Values estimated by a neural network for known or invented materials (not simulated directly):

K3CuO3 in P-1, triclinic, (010)-oriented surface, from the bulk band edges / ML-r²SCAN / ionization energy 2.88 eV
Na3Ta8N12 in C2/m / ML-r²SCAN / formation enthalpy -1.17 eV per atom
Zr3Ge2N6 in R-3m / ML-r²SCAN / bulk modulus 112 GPa
ZrSi2S6 in P-3m1, trigonal / ML-r²SCAN / electronic contribution to the dielectric constant from r2SCAN 6.78
CaMn3Ga2B2O13 in P1, O vacancy / ML-HSE (remark: further charges may be stable) / (0/+) thermodynamic transition level above the valence band edge 2.15 eV
KNbH2Cl8 in P-1, triclinic / ML-r2SCAN+rVV10 / predicted energy gap 2.55 eV
Ge/Si0.9375Ge0.03125Sn0.03125 heterojunction grown on GaAs(001) / ML-HSE06 + spin-orbit coupling (remark: this method failed a lab check) / conduction band lineup (Si0.9375Ge0.03125Sn0.03125 measured from Ge) -0.61 eV
Sr6Bi7O16F in I-42d, tetragonal / ML-r²SCAN / effective mass (holes) 1.69 mₑ
melt-quenched amorphous ZrO2/Ta2O5-doped HfO2 (16.6 mol% ZrO2 and 3.6 mol% Ta2O5) / ML-r2SCAN+rVV10 (remark: a learned potential made the glass) / formation energy per atom -3.68 eV per atom
Pm-3m SrTiO3(100) on F-43m AgI(110) / ML-r2SCAN+rVV10 (remark: this method failed a lab check) / interface separation energy 0.40 J m⁻²
C14H14AgN5O3 in P2/c, monoclinic, Ag diffusion via vacancies, ion charge: 1, path: the easiest / ML-r2SCAN+rVV10 on a learned potential's paths / activation energy for migration 1.70 eV
Rb5TlI6 in C2/m, monoclinic / ML-r2SCAN+rVV10 / electron effective mass 0.79 mₑ